Values estimated by a neural network for known or invented materials (not simulated directly).

Formula	Symmetry	Method	Absorption of a small sphere in water (400 to 700 nm) [μm²/μm³]
Mg2Co3Pd15	P3m1	ML-r2SCAN	16
Mg-Ni-Zn compound MgNi3Zn2	Cmmm	ML-r2SCAN	24
Mg-Pd-Cu-Fe compound MgPdCuFe	F-43m	ML-r2SCAN	22
Cu5Y2	C2/c	ML-r2SCAN	23
Ba2Au2SbP	P-6m2	ML-r2SCAN+rVV10	14
Ca-Y-Ag compound CaY2Ag	I4/mmm	ML-r2SCAN	31
Zr-Cu-Nb compound Zr2CuNb	Pmma	ML-r2SCAN	14
indium bismuth antimonide In4Bi3Sb	P-43m	ML-r2SCAN+rVV10	11
ScMn3Ga2	P4/mmm	ML-r2SCAN	18
ZnCdGaRh	F-43m	ML-r2SCAN	16
La-Pu-Mg-In compound La4PuMg31In4	Cmc2_1	ML-r2SCAN	14
MgNiGa3	P21/m	ML-r2SCAN	11
La-Cu-Au compound La5Cu2Au5	C2/m	ML-r2SCAN	30
Sr-Mg-Cu-Pd compound Sr7Mg4Cu6Pd4	Cmc2_1	ML-r2SCAN	32
La4AgAu3	Pmm2	ML-r2SCAN	32
barium strontium antimonide BaSr2Sb6	Cmce	ML-r2SCAN+rVV10	17
Co-Rh-Ir compound CoRhIr2	P4/mmm	ML-r2SCAN	7.2
Ca-Au-Mg compound CaAu6Mg6	Immm	ML-r2SCAN	20
platinum tin antimonide Pt5SnSb	P4/mmm	ML-r2SCAN	13
Pd-Mg-V compound Pd3MgV3	Cmcm	ML-r2SCAN	13
zirconium vanadium zinc nitride ZrV2ZnN	P4/mmm	ML-r2SCAN	13
platinum tantalum germanide Pt2Ta2Ge3	P6/mmm	ML-r2SCAN	12
Sr-Ni-Pd-Ga compound Sr2NiPd3Ga4	P-4m2	ML-r2SCAN	30
Bi18Mg2YYbSr2	F-43m	ML-r2SCAN+rVV10	14
lanthanum vanadium silicide La2V3Si5	I4_1md	ML-r2SCAN	13
Ca4Zn2In6GePd2	C2/m	ML-r2SCAN	17
Y4CRhS2	P2/m	ML-r2SCAN	16
Sr-Lu-Au compound Sr2Lu6Au3	P-62m	ML-r2SCAN	28
scandium zirconium antimonide Sc3ZrSb2	P-4m2	ML-r2SCAN	16
Ni-Pt-Ga compound Ni3Pt4Ga4	R32	ML-r2SCAN	17
Hf-Ga-Co-Cu compound Hf2Ga15Co7Cu21	C2/m	ML-r2SCAN	15
Hf-Ir-Cu compound Hf3IrCu2	P-3m1	ML-r2SCAN	21